Provenance: each value below was estimated by a machine-learned model emulating the named method, and none was calculated or measured. Some random noise has been added.

For a defect pair of Li on the In site and La on the In site (LiIn–LaIn) in cubic In2O3, we find the ML-predicted HSE06 E_b (positive means attraction) for neutral pair from neutral constituents to be 0.4 eV.
Q: What is the ML-predicted HSE06 pairing energy (> 0 is attractive) for neutral pair from neutral constituents for Al on Ca's site next to interstitial Cr in CaF2 (Fm-3m)? A: 1.11 eV.
For reference, the ML-predicted HSE06 binding energy (positive if they attract) (between neutral defects) for interstitial Ag next to interstitial W in theta-Al2O3 (C2/m) is 0.4 eV.
Question: For N on O's site next to Y on Si's site in ZrSiO4 (I41/amd), what is the E_bind for neutral pair from neutral constituents (positive means attraction) in ML-predicted HSE06? Answer: 1.4 eV.
Within ML-predicted HSE06, the Eb (neutral pair from neutral constituents, > 0 is attractive) for a Na interstitial defect next to a Zn interstitial defect in CuAu-type GaInAs₂ (an ordered alloy) comes to 0.78 eV.
ML-predicted HSE06 puts the E_b for neutral pair from neutral constituents (energy cost of separating the pair) for the niobium-sulfur pair (Nb(Ga)–S(N)) in GaN (gallium nitride) at -0.3 eV.
If ML-predicted HSE06 is used for the Ba-Cd pair (Ba_Ga–Cd_Ga) in monoclinic Ga2O3, the resulting association energy (neutral defects, energy cost of separating the pair) is 0.3 eV.
Next is the iron–selenium complex (Feᵢ–Se_O) in theta-Al₂O₃, where ML-predicted HSE06 puts the binding energy Eb for neutral pair from neutral constituents (isolated defects minus complex) at -0.04 eV.
Applied to N on O's site next to Sc on Mg's site in MgO (Fm-3m), ML-predicted HSE06 gives the Eb for neutral defects (positive means attraction) as 4.89 eV.
The ML-predicted HSE06 number for the association energy (neutral pair from neutral constituents, energy released on pairing) of a H-for-O substitution complexed with a Zn interstitial in anatase (TiO$_{2}$) is 1.5 eV.
For reference, the ML-predicted HSE06 complex binding energy (neutral defects, positive means attraction) for a cerium vacancy adjacent to phosphorus replacing oxygen in fluorite cerium(IV) oxide is 6.3 eV.
At the ML-predicted HSE06 level, the binding energy (positive if they attract) (between neutral defects) for a defect pair of S on the N site and Sb on the N site in c-BN is 0.23 eV.
The pair binding energy (positive = bound) for neutral defects that ML-predicted HSE06 assigns to the bismuth-zirconium pair (Bi_Zr–Zr_i) in monoclinic ordered Hf0.5Zr0.5O2 (Pc, chemically ordered alloy) is about 2.5 eV.
The predicted E_bind (neutral defects, positive means attraction) for Be on La's site next to interstitial Ag in hexagonal La2O3 (P-3m1), using ML-predicted HSE06, is 5.03 eV.
For a lithium interstitial defect adjacent to a silver interstitial defect (Li_{i}–Ag_{i}) in tetragonal stannous oxide, we find the ML-predicted HSE06 pairing energy for neutral defects (positive if bound) to be 0.8 eV.
In the ML-predicted HSE06 description of the Te_As-Zn_i complex in CuAu-type InGaAs2 (atomically ordered alloy), the complex binding energy (neutral pair from neutral constituents, energy released on pairing) is 0.2 eV.
Density functional theory with ML-predicted HSE06 puts the complex binding energy (neutral defects, positive means attraction) for the S–Ru complex (S_N–Ru_i) in hexagonal boron nitride at about 2.0 eV.
Method: ML-predicted HSE06; property: binding energy (positive if they attract) (between neutral defects); structure: the As-vacancy pair (AsSi–VSi) in hafnon (hafnium orthosilicate); value: 4.2 eV.
